formula; symmetry; method; remark; result
Fm-3m Fe3Al(111) on Fm-3m Fe3Si(100); -; ML-r2SCAN+rVV10; this method failed a lab check; W_sep 5.40 J/m2
S4O12; P-42_1c; ML-DFT (r2SCAN); -; isotopically pure average lattice thermal conductivity at room temperature (r2SCAN, BTE) 2.47 W/(m K)